Estimates, from a fitted model

# ML-estimated static permittivity; ML-estimated Vickers hardness [GPa]
Y0.76VBi0.24O4 is 18, 6.1
Ga0.18Sc0.82N is 39, 18
CsF5S is 5.4, 0.79
BiSr2Te6V (Fm-3m) is 31, 1.4
Cu2InNaO4 is 12, 5.4
Ba2FeO7Ti2 is 21, 6.5
BrCl5 is 3.6, 0.45
DyNbO6Sn is 20, 7.7
CaEu2O5Zn is 18, 7.5
Ge0.2Si0.8O2 is 5.1, 10
MgBi2O4 is 21, 4.2
O6PTiY is 15, 7.7
Co2O3 is 13, 16
Pb0.9Mg0.1TiO3 is 100, 4.9
V0.6P0.4AsO5 is 9, 6.3
KSnP is 11, 2.5
Rb0.84K0.16PH2O2 is 5.1, 1.5
Cd2GeS4 is 10, 2.3
K4Sr3HfP4O17 is 10, 3.6
Sb2Zn (I4_122) is 22, 2.8
GdYO3 is 20, 7.1
S5SeWZn is 9, 2.0
B3NdO13Sr4Tl2 is 14, 5.3
SrHf(GeO3)3 is 10, 7.2
BrFe2HoO4 is 15, 5.0
Ca5O15Ta4 (P-3m1) is 38, 8
SmZrTaO6 (Pnma) is 32, 7.9
PbFe0.6Nb0.4O3 is 110, 4.4
GdS4Ta is 19, 2.7
Ba2HoNbPr0.0176Nd0.0004O6.04 is 40, 7.6
HPb3I6Cl is 22, 0.53
BaNbO2P is 43, 6.9